These calculated values have been blurred a little, so none is exact.

The approximate DFT-r2SCAN functional places the binding energy of the complex (isolated defects minus complex) for (La_Zr–Hᵢ)• from La_Zr× + Hᵢ• for a pair made of the hydrogen interstitial and a substitutional lanthanum impurity at the zirconium site in HfZrO₄ (Pc, modeled as an ordered alloy) at -0.01 eV.
The approximate DFT-HSE06 result for the binding energy of the complex (isolated defects minus complex) for Fermi energy at mid-gap of a pair made of a substitutional tungsten impurity at the indium site and a substitutional magnesium impurity at the zinc site in InGaZnO₄ (P2/m, modeled as an ordered alloy) (remark: Mg_Zn–W_In(+3) may not be converged; W_In(+3) may not be converged) is about -0.1 eV.
Approximate DFT-HSE06 binding energy of the complex (isolated defects minus complex) for (Ge_Al–Y_Al)′′′ from Ge_Al′′′ + Y_Al× for Ge on Al's site next to Y on Al's site in α-Al2O3 (R-3c) (remark: Ge_Al–Y_Al(-3) may not be converged; some electrons of Ge_Al–Y_Al(-3) may be the host's own; some electrons of Ge_Al(-3) may be the host's own): 0.68 eV.
Method: approximate PBE0; property: binding energy of the complex (isolated defects minus complex) for (Sc_Hf–Ti_Hf)× from Sc_Hf× + Ti_Hf×; structure: a pair made of a substitutional titanium impurity at the hafnium site and a substitutional scandium impurity at the hafnium site in HfZrO₄ (Pc, modeled as an ordered alloy); value: about 0.25 eV.
